Estimates for ideal, clean interfaces

When K(110)/rock salt-type TaC(110) is calculated with ML-r²SCAN+rVV10 (remark: this method has passed no lab check, and failed one on pairs that react), the work of separation is 1.3 J/m².